Surrogate-model predictions

alpha-Al2O3 (space group R-3c), (N(i)–Zn(Al)) defect complex | ML-predicted HSE06 (remark: shallow levels aren't counted) | (0/+1) donor level above the valence band: 2.06 eV
β-Ga2O3 (space group C2/m), (Ga(i)–B(Ga)) defect complex | ML-predicted HSE06 (remark: shallow levels aren't counted) | (+1/+3) transition level above the valence band: 3.38 eV
4H-SiC (space group P63mc), As on C's site next to Mg on Si's site | ML-estimated HSE06 | complex binding energy (neutral defects, isolated defects minus complex): 3.35 eV
monoclinic HfO2 (space group P21/c), C on Hf's site next to Na on Hf's site | ML-estimated HSE06 | complex binding energy (C(Hf)^+1 + Na(Hf)^0 -> (C(Hf)-Na(Hf))^+1, isolated defects minus complex): 1.67 eV
Al1 N1, (P(N)–B(Al)) defect complex | ML-predicted HSE06 | complex binding energy (B(Al)^0 + P(N)^+1 -> (B(Al)-P(N))^+1, isolated defects minus complex): 1.32 eV
bixbyite In2O3 (space group Ia-3), (C(i)–N(O)) defect complex | surrogate HSE06 (remark: shallow levels aren't counted) | (+1/+3) transition level above the valence band: 2.2 eV
diamond cubic Si (space group Fd-3m), F on Si's site next to Ge on Si's site | estimated HSE06 (remark: shallow levels aren't counted) | (+2/+3) triple donor level above the valence band: 0.05 eV
Ge, (K(i)–As(Ge)) defect complex | surrogate HSE06 | complex binding energy (As(Ge)^+1 + K(i)^+1 -> (As(Ge)-K(i))^+2, isolated defects minus complex): -0.27 eV
m-ZrO2, (H(i)–Si(O)) defect complex | ML-estimated HSE06 | complex binding energy (neutral defects, isolated defects minus complex): 2.9 eV
low quartz (SiO2), (Li(i)–C(Si)) defect complex | ML-HSE06 (remark: shallow levels aren't counted) | (-1/0) acceptor level above the valence band: 5.82 eV